Approximate values from a learned model

ML-r²SCAN+rVV10 run on YPt2(111) on a Si3Ge(110) [diamond structure (100)] substrate finished: minimum atom–atom distance between film and substrate = 2.35 Å
ML-r²SCAN+rVV10 run on hexagonal CdSe(10-10) on a CeO2(111) substrate finished: minimum atom–atom distance between film and substrate = 2.28 Å
ML-r²SCAN+rVV10 run on WTe2(001) on a cubic CdS(110) substrate finished: minimum atom–atom distance between film and substrate = 3.47 Å
ML-r²SCAN+rVV10 run on GaSb(110) on a cubic GeTe(100) substrate finished: minimum atom–atom distance between film and substrate = 2.67 Å
ML-r²SCAN+rVV10 run on Cu2CdGeSe4(001) on a hexagonal CdS(10-10) substrate finished: minimum atom–atom distance between film and substrate = 2.26 Å
ML-r²SCAN+rVV10 run on La2O2S(01-11) on a MgO2H2(0001) substrate, lattice match 2 finished: minimum atom–atom distance between film and substrate = 1.71 Å
ML-r²SCAN+rVV10 run on Ba3As2O8(0001) on a FeCo(110) substrate finished: minimum atom–atom distance between film and substrate = 2.12 Å
ML-r²SCAN+rVV10 run on R-3c Zr3O(0001) on I4/mmm La2BiO2(101) finished: minimum atom–atom distance between film and substrate = 2.11 Å
ML-r²SCAN+rVV10 run on NbB2(10-11) on a Rb2HgO2(101) substrate finished: minimum atom–atom distance between film and substrate = 2.79 Å
ML-r²SCAN+rVV10 run on Ti3Al(0001) on a BiInO3(110) substrate finished: minimum atom–atom distance between film and substrate = 1.87 Å
ML-r²SCAN+rVV10 run on Rb2HgO2(001) on a SnO2(100) substrate, lattice match 2 finished: minimum atom–atom distance between film and substrate = 2.96 Å
ML-r²SCAN+rVV10 run on AlInP2(100) [zincblende (110)] on an As2SO6(001) substrate finished: minimum atom–atom distance between film and substrate = 1.87 Å